Machine-learning estimates for possibly hypothetical materials (not simulated directly):

crystal, symmetry, case, method, remark, result
Pd3Ga, Pmma, -, ML-DFT (r2SCAN), -, shear modulus 47.4 GPa
La16Cu7Bi2SbSe10, I-4, -, ML-DFT (r2SCAN), -, formation energy -1.46 eV per atom
BaHfN2(001)/hexagonal NbN(10-10) stack, -, -, ML-r2SCAN+rVV10, this method failed a lab check, work of separation 0.94 J/m²
Co3Ir/a-HfSiO4, -, -, ML-DFT (r2SCAN), a learned potential made the glass, unrelaxed work of separation 1.23 J/m²
Ge1 Mn1 O5 Sn1, Pnma, -, ML-r2SCAN+U, -, hole mass 8.3 m_e
Al1 Cu2 Pd4 Zn2, I4/mmm, -, ML-DFT (r2SCAN), -, bulk modulus 161 GPa
Ti5Te4(110)/KBr(100) stack, -, -, ML-r2SCAN+rVV10, this method failed a lab check, work of separation 0.25 J/m²
Mn1 Nb1 O8 V2 (100), Cmmm, -, ML-DFT (r2SCAN), -, surface energy 0.59 J/m²
RbNaMg2As2, P4mm, -, ML-r2SCAN+rVV10, -, hole mass 0.74 m_e
CdZn2Ge3As6, Pna21, (110) surface, ML-DFT (r2SCAN), -, surface energy 0.58 J/m²
Ba3 F10 Zr1, Cmcm, -, ML-DFT (r2SCAN), -, hole mass 14.8 m_e
NdCd(110)/Ag2BaSnSe4(001) stack, -, -, ML-r2SCAN+rVV10, this method failed a lab check, work of separation 1.63 J/m²